Predictions of a model fitted to DFT (not first-principles results):

[ML-r²SCAN with hybrid band edges] Si–FeO0.33N0.78 interface (remark: a learned potential made the glass; this method failed a lab check): conduction band discontinuity (Fe1O0.33N0.78 relative to Si) = 0.5 eV
[ML-r²SCAN+rVV10] R-3m MgCN2(01-12) on Fm-3m Na2O(111) (remark: this method failed a lab check): separation work = 0.5 J m-2